About these data: all values are estimated by a machine-learned model of the named method and are neither calculated nor measured. Some random noise has been added.

If you need the total binding energy (neutral cluster relative to all its separate neutral parts, positive if bound) for a complex of one vacancy and two Bi and one C on adjoining lattice sites in Si, estimated HSE06 hybrid DFT gives 4.4 eV.
Turning to Sb(0001) deposited over Al at 10.8 atoms per nm² on SrF2(111) (remark: not checked against measurements), the estimated r2SCAN meta-GGA film-substrate work of separation (including relaxation, with the impurity remaining on the surface where it is more stable) amounts to 0.24 J m-2.
For the YTe (relaxed from COD 9008769)/Si(111) heterointerface hosting a single Fe interstitial (remark: an idealized interface), estimated r2SCAN meta-GGA gives the interface segregation energy (referenced to the dopant inside the semiconductor, negative if the best interface site attracts it) as -1.46 eV.
The estimated r2SCAN meta-GGA prediction for the best-site segregation energy (interface minus semiconductor interior) of the S interstitial in the interfacial region of Ta2C/Si(001) (remark: an idealized interface) is about -2.98 eV.
The value we adopt for the estimated HSE06 hybrid DFT binding energy of the complex (neutral pair from neutral constituents, positive means attraction) of F on Si's site next to interstitial Li in diamond cubic Si (Fd-3m) is 1.4 eV.
Modelling Al occupying one Si site at the interface of PtGa2 (fluorite type) on Si(111) (remark: an idealized interface) with estimated r2SCAN meta-GGA, one finds that the dopant segregation energy (best interface site relative to the semiconductor interior, negative if the interface is preferred) is -2.0 eV.
The incremental binding energy (separate cluster and interstitial minus the combined complex, all neutral) for diamond-cubic Ge (Fd3̄m) containing one Cr atom in an interstitial position attached to the vacancy-centred Mg4V cluster, according to estimated HSE06 hybrid DFT, is about 2.0 eV.
Method: estimated r2SCAN+rVV10; property: relaxed adhesion energy (work per area to split the interface, minimized over which surface keeps the impurity); structure: Mo(110) in contact with polar orthorhombic hafnia-structured HfO2(100) across an interface containing F impurities at 1.2e15 cm⁻² (remark: this method failed a lab check: a work of adhesion's change between two substrates); value: 1.4 J m-2.
The estimated r2SCAN meta-GGA number for the impurity-modified work of separation of Mg(0001) deposited over 8.8 atoms of Mn per square nanometre on B-ended MgB2(0001) (remark: not checked against measurements) is 2.91 J m-2.
Note that the estimated r2SCAN meta-GGA dopant segregation energy (best interface site relative to the semiconductor interior, negative if the interface is preferred) for a single Au interstitial at the interface of NbPtSi (relaxed from COD 1522281) on Si(001) (remark: an idealized interface) is about -2.19 eV.
The binding energy of the complex (positive if bound) for neutral pair from neutral constituents that estimated HSE06 hybrid DFT assigns to a pair made of an Au interstitial and an Al interstitial (Auᵢ–Alᵢ) in zinc-blende gallium(III) phosphide is 1.69 eV.
